| crystal | space group | theory | valence-band hole effective mass within the ab plane [m_0] |
|---|---|---|---|
| Cs2ReI5Br | I4mm | ML-r²SCAN+rVV10 | 1.2 |
| CsAtBr2 | #166 | ML-r²SCAN+rVV10 | 2.3 |
| ordered Rb2.5Na0.5As | #194 | ML-r²SCAN+rVV10 | 3 |
| RhLiRb2Cl6 | #164 | ML-r²SCAN+rVV10 | 4 |
| NbSr3F3 | #176 | ML-r²SCAN | 7 |
| PdLiAgF6 | #102 | ML-r²SCAN | 7 |
| AuSn3Cs3Br9F2 | #139 | ML-r²SCAN+rVV10 | 0.25 |
| Na2LiSbS4 | #82 | ML-r²SCAN+rVV10 | 2.0 |
| PtTe2S6 | #146 | ML-r²SCAN+rVV10 | 1.4 |
| Na3K3HgCl8 | R-3m | ML-r²SCAN+rVV10 | 5 |
| TlFrBr2 | #166 | ML-r²SCAN+rVV10 | 2.0 |
| CaLuClO6 | P-31c | ML-r²SCAN | 6 |
| Cs5InPb8 | R-3m | ML-r²SCAN+rVV10 | 0.4 |
| Ag5BaF8 | #82 | ML-r²SCAN | 6 |
| YCaIO6 | #163 | ML-r²SCAN | 6 |
| MoIn2MnO6 | #146 | ML-r²SCAN+U | 3.1 |
| AgNaKAsS4 | #166 | ML-r²SCAN | 1.1 |
| Bi3Re2La4O17 | #146 | ML-r²SCAN | 10 |
| Cs2MgI4 | I4/mmm | ML-r²SCAN+rVV10 | 1.5 |
| CdBeNaGeP3 | #122 | ML-r²SCAN | 0.5 |
| AgCd2GaSe4 | I-42m | ML-r²SCAN | 0.9 |
| URb2F8 | #139 | ML-r²SCAN | 12 |
| Ga3AgP2Te2 | #115 | ML-r²SCAN+rVV10 | 0.4 |
| Ce4ReO10 | R-3m | ML-r²SCAN+U | 4 |
| MgKI3 | #194 | ML-r²SCAN+rVV10 | 1.0 |
| GaInMgSe4 | #82 | ML-r²SCAN+rVV10 | 1.1 |
| Rb2CsBr3 | #164 | ML-r²SCAN+rVV10 | 4 |
| InSrI2 | #160 | ML-r²SCAN+rVV10 | 1.4 |
| AlBe2CsF8 | #166 | ML-r²SCAN | 13 |
| ZnCs6Se4 | #186 | ML-r²SCAN+rVV10 | 6 |
| GaYTl2Cl6 | #148 | ML-r²SCAN+rVV10 | 1.4 |
| barium orthoborate (Ba3(BO3)2) | #167 | ML-r²SCAN | 2.6 |